CaTa2O6 [C2/m], F_O
functional: ML-r²SCAN with HSE06 band edges
remark: further charges may be stable
acceptor ionization energy (0/1-): 5.30 eV

Be5Te3Se2 [C2], V_Be
functional: ML-r²SCAN with HSE06 band edges
remark: further charges may be stable
acceptor ionization energy (0/1-): 0.46 eV

Sb2OS2 [P-1], N_S
functional: ML-HSE06 hybrid DFT
remark: further charges may be stable
acceptor ionization energy (0/1-): 0.28 eV

GaAlN2 [Pmc21], Fe_Ga
functional: ML-HSE06 hybrid DFT
remark: further charges may be stable
acceptor ionization energy (0/1-): 3.22 eV

Mg5Se4S [Immm], Fe_Mg
functional: ML-r²SCAN with HSE06 band edges
remark: further charges may be stable
acceptor ionization energy (0/1-): 2.60 eV

ZnHfTa2O8 [C2/c], Ta_i
functional: ML-HSE06 hybrid DFT
remark: further charges may be stable
acceptor ionization energy (0/1-): 4.70 eV

Ag2GaAlSe4 [I-4], Ca_Al
functional: ML-HSE06 hybrid DFT
remark: further charges may be stable
acceptor ionization energy (0/1-): 0.15 eV

Al2S3 [Cc], Mg_Al
functional: ML-HSE06 hybrid DFT
remark: further charges may be stable
acceptor ionization energy (0/1-): 0.75 eV

SrO3 [Aea2], H_i
functional: ML-HSE06 hybrid DFT
remark: further charges may be stable
acceptor ionization energy (0/1-): 1.06 eV

Ti(SeO3)2 [P21/c], Rh on Ti's site
functional: ML-HSE06 hybrid DFT
remark: further charges may be stable
acceptor ionization energy (0/1-): 1.55 eV

BeSiN2 [I-42d], Si_N
functional: ML-r²SCAN with HSE06 band edges
remark: further charges may be stable
acceptor ionization energy (0/1-): 3.76 eV

BaW2SeO9 [P21], interstitial H
functional: ML-r²SCAN with HSE06 band edges
remark: further charges may be stable
acceptor ionization energy (0/1-): 4.04 eV

Li2MgSiTe4 [I-4], Li on Mg's site
functional: ML-r²SCAN+rVV10 with HSE06 band edges
remark: further charges may be stable
acceptor ionization energy (0/1-): 0.50 eV

BAs [F-43m], Ge_As
functional: ML-DD-RSH-CAM
remark: further charges may be stable
acceptor ionization energy (0/1-): 0.12 eV

CdInPSe [R3m], Mg_In
functional: ML-r²SCAN+rVV10 with HSE06 band edges
remark: further charges may be stable
acceptor ionization energy (0/1-): 0.03 eV

Li2SiPC4 [P2], interstitial C
functional: ML-r²SCAN with HSE06 band edges
remark: further charges may be stable
acceptor ionization energy (0/1-): 1.54 eV

CaAgScTe3 [P21/m], Ag_Ca
functional: ML-HSE06 hybrid DFT
remark: further charges may be stable
acceptor ionization energy (0/1-): 0.00 eV

Nb2SiO7 [C2], Si on Nb's site
functional: ML-HSE06 hybrid DFT
remark: further charges may be stable
acceptor ionization energy (0/1-): 1.21 eV

InN3 [C2/m], C_N
functional: ML-r²SCAN+rVV10 with HSE06 band edges
remark: further charges may be stable
acceptor ionization energy (0/1-): 0.61 eV

K3Bi2Br9 [P-3m1], V_Br
functional: ML-r²SCAN+rVV10 with HSE06 band edges
remark: further charges may be stable
acceptor ionization energy (0/1-): 2.67 eV

Rb2Se2 [P-62m], O_Se
functional: ML-HSE06 hybrid DFT
remark: further charges may be stable
acceptor ionization energy (0/1-): 1.73 eV

Cu2TiSe3 [C2/m], Ta on Se's site
functional: ML-r²SCAN with HSE06 band edges
remark: further charges may be stable
acceptor ionization energy (0/1-): 0.47 eV

SrPt(SO4)2 [C2/m], V_Sr
functional: ML-r²SCAN with HSE06 band edges
remark: further charges may be stable
acceptor ionization energy (0/1-): 0.76 eV

Sr6ZrO8 [Fm-3m], La_Zr
functional: ML-HSE06 hybrid DFT
remark: further charges may be stable
acceptor ionization energy (0/1-): 1.00 eV